# Learned estimates of DFT results for possibly hypothetical materials

With ML-r²SCAN, we obtain for Nb2Os2AlSb [No. 2] a θ_Debye of 366 K.
With ML-r²SCAN, we obtain for Fe16Ag2Ga5Te4 [No. 123] a bulk modulus of 76 GPa.
Calculations on NaCa2PuO6 [No. 14] with ML-r²SCAN+U yield a density of states effective mass of holes of 7.0 m_0.
With ML-r²SCAN, we obtain for Nb4GaSb2 [I4/mcm] a C33 of 273 GPa.